Machine-learning estimates for materials that may not exist (not calculations):

ML-r2SCAN+rVV10 run on amorphous Al53Si43In4 oxide (remark: a learned potential made the glass) finished: Young's modulus = 100 GPa